crystal	space group	case	theory	remark	result
Pd on AlN(10-10)	-	-	ML-r2SCAN with HSE06 band edges	this method failed a lab check	barrier height ΦBn 3.43 eV
tetragonal LiSrGaAl2N4 (100) surface	P4_2/m	-	ML-r2SCAN+rVV10	-	ionization potential (IP) 2.92 eV
orthorhombic Tb3TaN4	Cmmm	-	ML-r2SCAN meta-GGA	-	ΔEf -1.74 eV/atom
Re (10-10)–single-layer phosphorene interface	-	-	ML-r2SCAN+rVV10 with HSE06 band edges	this method failed a lab check	barrier height ΦBn 0.70 eV
monoclinic RbIrGeS4	P2_1	-	ML-r2SCAN+rVV10	-	electron effective mass 1.31 mₑ
triclinic CsZn2Ge3O8(OH)	P-1	(100) face	ML-r2SCAN meta-GGA	-	ionization potential (IP) 6.54 eV
Si1−xGex (x = 0.71875)/Si1−xSnx (x = 0.125) heterojunction (substrate: Si(001))	-	-	ML-HSE06 + spin-orbit coupling	this method failed a lab check	VBO (Si0.28125Ge0.71875 − Si0.875Sn0.125) 0.25 eV
Rh (001)/β-NaFeO2-type MgSiN2 (100) interface	-	-	ML-r2SCAN+rVV10	this method failed a lab check	work of separation 2.82 J/m2
orthorhombic KSi2N3 (001) surface	Cmc2_1	from the bulk band edges	ML-r2SCAN meta-GGA	-	ionization potential (IP) 4.06 eV
trigonal GaAlAs2O8	P-31m	-	ML-r2SCAN+rVV10	-	effective hole mass 2.27 mₑ
ScFe2B2	I4/mmm	(100) surface	ML-RPBE	-	energy of hydrogen adsorption with the revised Perdew–Burke–Ernzerhof (RPBE) functional -0.79 eV
orthorhombic ordered Mg0.4Cd0.6Se	Cmc2_1	temperature: 300	ML-r2SCAN meta-GGA	-	r2SCAN-BTE orientationally averaged lattice thermal conductivity at 300 K in the isotopically pure limit 3.8 W/mK